Compound & Symmetry & Case & Functional & Remark & Result \\
\hline
Sn$_2$RhLa$_4$ & No. 12 & - & ML-r²SCAN & - & resistivity ρ at 300 K 196 uOhm cm \\
interface between scandium trialuminide (111) and rutile-type magnesium fluoride (100) & - & - & ML-r²SCAN+rVV10 & this method failed a lab check & work of separation W$_{sep}$ 0.38 J m⁻² \\
amorphous (Ga$_2$O$_3$)$_{0.887}$(ZnO)$_{0.113}$ & - & - & ML-r²SCAN & a learned potential made the glass & zero-frequency dielectric constant 11.3 \\
LaSc3Se6 & Pnma & - & ML-r²SCAN+rVV10, without spin-orbit coupling, averaged at 300 K, over all directions & - & avg. m$_h$* 0.55 mₑ \\
Li5Co4AlTi2O12 & C2 & (101) surface & ML-r²SCAN & - & VBM depth below vacuum 3.94 eV \\
P63mc AlN(11-20) on P4/nmm SnO(001) & - & - & ML-r²SCAN+rVV10 & this method failed a lab check & work of separation W$_{sep}$ 0.58 J m⁻² \\
Mn2BeSi3 & I41md & - & ML-HSE06 & - & predicted E$_{gap}$ 1.23 eV \\
In$_{0.0625}$Al$_{0.25}$Ga$_{0.6875}$N/Ga$_{0.4375}$Al$_{0.5625}$N (substrate: GaN(0001)) & - & - & ML-HSE06 + spin-orbit coupling & this method failed a lab check & CBO (Al$_{0.5625}$Ga$_{0.4375}$N − In$_{0.0625}$Al$_{0.25}$Ga$_{0.6875}$N) 0.57 eV \\